Source of all values: a machine-learned model estimating the named method's output, not calculations or measurements. Some random noise has been added.

Estimated dopant segregation energy (best interface site relative to the semiconductor interior, negative if the interface is preferred) for the C_Si substitutional defect located at the SiGe(001)/Y boundary (remark: an idealized interface) (surrogate r2SCAN): -0.37 eV.
Surrogate HSE06 | rock-salt MgO containing the Cl_i defect and the N_O substitutional defect as nearest neighbours | pair binding energy (neutral charge states, negative if unbound) | 1.0 eV
Estimated complex binding energy (sum of the two neutral formation energies minus that of the neutral pair) for the 1NN complex of one Hf atom in place of a host Si atom with a substitutional Sr atom in Si (surrogate HSE06): about 2.47 eV.
This section concerns interstitial Li paired with the Pt-on-Ge substitution at nearest-neighbour distance in Ge, whose neutral-pair binding energy in surrogate HSE06 is about 1.5 eV.
Entry for the Ag(001)/TaN(10-10) (tungsten carbide structure) boundary decorated with 4.3e14 H atoms per square centimetre (remark: this method has passed no lab check, and failed one on pairs that react): surrogate r2SCAN+rVV10 relaxed work of separation (cost per unit area of detaching the film, with the impurity on the more favourable face) = 0.8 J/m².
Modelling the defect in Ge (Fd-3m) made by adding a single Cl interstitial to the dopant-decorated vacancy As3V with surrogate HSE06, one finds that the interstitial trapping energy (energy before capture minus energy after, neutral charge states throughout) is 2.85 eV.
The surrogate HSE06 number for the binding energy (cost of moving the two defects far apart, all species neutral) of substitutional Y on the Sn site adjacent to the S_O substitutional defect in SnO2 is 0.3 eV.
The short answer is that the surrogate r2SCAN+rVV10 work of separation (relaxed separated slabs minus the joined interface, per unit area, with the impurity on its preferred side) for rutile-type TiO2(101) coated with Re(0001), with 4.0 atoms of F per square nanometre at the boundary (remark: this method failed a lab check: a work of adhesion's change between two substrates) is 1.56 J/m2.
Here the film-substrate work of separation (including relaxation, with the impurity remaining on the surface where it is more stable) for the TiN(001)/Ti-ended 312 MAX-type Ti3SiC2(0001) boundary decorated with 4.1e14 atoms/cm² of H (remark: this method has passed no lab check, and failed one on pairs that react) is given by surrogate r2SCAN+rVV10 as 2.2 J/m2.
In the surrogate r2SCAN description of Ta2O5(100) (B-type pentoxide structure) covered first with an amount of Cl equivalent to 3/4 ML and then with Ru(0001) (remark: not checked against measurements), the relaxed work of separation (impurity left on the energetically preferred surface) is 0.3 J/m2.
This section concerns a single Pt interstitial held at a vacant site bordered by one Ga in substitutional positions in Ge, whose trap binding energy (last interstitial only, all species neutral, positive if trapped) in surrogate HSE06 is 4.3 eV.
Result for Co at an interstitial site added to the MgV complex in silicon (remark: all defects neutral), surrogate HSE06 level, stepwise interstitial binding energy: 2.8 eV.
The table lists the surrogate r2SCAN relaxed work of separation (impurity left on the energetically preferred surface) for an interface holding 7.0e14 atoms/cm² of O between Cu(001) and SnO(001) (litharge structure) (remark: not checked against measurements) as 1.4 J/m2.
